Estimates, from a fitted model

NaNdZrF8 (ML-estimated formation enthalpy: -3.98 eV atom⁻¹)
CuH4(BrO)2 (ML-estimated formation enthalpy: -0.88 eV atom⁻¹)
La7In2Ge2Se7I5 (ML-estimated formation enthalpy: -1.69 eV atom⁻¹)
PtNb2 (ML-estimated formation enthalpy: -0.45 eV atom⁻¹)
CaVO5Li3 (ML-estimated formation enthalpy: -2.65 eV atom⁻¹)
ZrCd2 (ML-estimated formation enthalpy: -0.19 eV atom⁻¹)
Er2Te3O12 (ML-estimated formation enthalpy: -1.86 eV atom⁻¹)
NiIr (ML-estimated formation enthalpy: -0.02 eV atom⁻¹)
P2S5 (ML-estimated formation enthalpy: -0.27 eV atom⁻¹)
BiH3Pd3O6 (ML-estimated formation enthalpy: -0.94 eV atom⁻¹)
CsNdTe4 (ML-estimated formation enthalpy: -1.15 eV atom⁻¹)
Sn3HBr7 (ML-estimated formation enthalpy: -0.72 eV atom⁻¹)